Ti2Cu5Ga3 (C2/c), (33-1) surface by ML-r2SCAN → surface energy 1.6 J/m2
a-Ge0.7Ni0.17Ta0.13 by ML-r2SCAN (remark: a learned potential made the glass) → formation energy 0.1 eV/atom
Ca3CrIn7IrO11 (P2_1, #4), Ir vacancy defect by ML-DD-RSH-CAM (remark: further charges may be stable) → transition level above valence band (+1/0) 1.4 eV
Sr2ZrF8 (C2/m), (10-1) surface, from the bulk band edges by ML-HSE06 → ionization energy 9.9 eV
HfSeO4 (Im-3m) by ML-r2SCAN → bulk modulus 154 GPa
Zn3BeS4 (I-42m, #121), Al-for-Zn substitution, defect formation energy minimized over growth conditions by ML-r²SCAN with HSE06 band edges (remark: further charges may be stable) → formation energy with Fermi level in mid gap -0.1 eV
ZnTa2Rh (P4mm, #99) by ML-r2SCAN → bulk modulus 199 GPa
La3Ga3Fe2SiPd2 (Immm, #71) by ML-r2SCAN → shear modulus 35 GPa
Li5InSn (R3m, #160) by ML-r²SCAN+rVV10 → shear modulus 24 GPa
FeIr2Pt (Pmc2_1, #26), (010) face by ML-RPBE → adsorption energy of OH by RPBE 0.4 eV
SrZr2F10 (C2/c) by ML-r2SCAN → estimated band gap 6.8 eV
LaYO3 (lanthanum yttrium oxide) (Ibca, #73) by ML-r²SCANh → energy of formation -3.8 eV/atom
GaSe2 (I4_1, #80), (100) face by ML-r2SCAN → ionization energy 5.6 eV
Cr4InGeC2 (P6_3/mmc, #194) by ML-r2SCAN → energy of formation 0.0 eV/atom
ScCu on Si(001), with segregated P by ML-r2SCAN → interface energy -0.7 J/m²
amorphous Si0.8Ho0.2O1.9 on 4H-SiC by ML-r²SCAN with hybrid band edges (remark: a learned potential made the glass; this method failed a lab check; 4f levels left out) → electron barrier 2.4 eV